Estimates, from a fitted model

Columns: ML-estimated volume per atom [Å^3]; ML-estimated melting point [K]
NaMgVO4: 11.96, 1387
LaHfBO5: 12.41, 2140
K3SnH2SeO5Cl5: 20.2, 601
YbAlIr: 18.37, 1695
Ba3Pr4Cr3H6O21: 13.44, 1189
Ba5Al4O6: 21.1, 1682
Ba2NaTl3S5: 28.1, 1106
BaGdZn3FeO7: 13.81, 1736
La2Pb4Se7 [P-1]: 28.5, 1425
Na2ZnGe2O6: 13.55, 1226
Sr5Er8Ni4O21: 12.97, 2270
Be3S12As4H20C4N2: 14.29, 563
Mg5Sn3: 25.7, 983
Gd2GeTeO4: 15.98, 1821
RbCdAg2I5: 38.2, 648
SmIn2As3: 25.1, 1311